Crystal; Space group; Method; Estimated band-gap energy [eV]
C10H13NO; P1, no. 1; ML-HSE06; 4.8
HgHf4Br8; R-3m, no. 166; ML-HSE06; 0.7
Rb2W3O9(TeO3); P31c; ML-HSE06; 4.2
CoPtGa2O6; P-1; ML-HSE06; 2.8
C16H14CdCl2O6; Pmn2_1, no. 31; ML-HSE06; 4.1
Cu3MnGa20S32; I-42m, no. 121; ML-HSE06; 0.5
SrSnO2(OH)2; Fdd2, no. 43; ML-HSE06; 4.7
Hf6Po9Bi3Te20; P222_1, no. 17; ML-HSE06; 0.0
MnHfNb2O8; Cmmm; ML-HSE06; 2.5
Cu4BeGe2S7; Cc; ML-HSE06; 1.6
Ca7BaZr12O32; Cm; ML-HSE06; 5.4
BaLaO(OH)Se; R-3m; ML-G0W0 with spin-orbit coupling; 4.1
La2ScCrSe6; P2_1/c, no. 14; ML-DD-RSH-CAM; 1.4
CaRu2O5; P42/mnm; ML-HSE06; 0.6
RbSc3V2W2O16; R-3m; ML-HSE06+D3; 4.5
Tl4Cd3Hg3Te4Se4; P-1; ML-HSE06+D3; 1.2
Cs14Si3Bi14P4Pd8; R3c, no. 161; ML-G0W0 with spin-orbit coupling; 1.3
Sr2LaAlO5; C2, no. 5; ML-HSE06; 5.4
Ba3RaLi4Fe8F36; P2_1, no. 4; ML-HSE06; 4.9
MnZn7Se8O32; I4_1/a, no. 88; ML-G0W0 with spin-orbit coupling; 4.4
Tl2HgPdF6; C2/m, no. 12; ML-HSE06; 3.1
Ag2B2Te3Se; C2, no. 5; ML-DD-r2SCANH with spin-orbit coupling; 1.8
Na4Y3LuH24Ru4; F-43m, no. 216; ML-HSE06; 3.5
Y5Sb4P; I4/mmm, no. 139; ML-HSE06; 0.0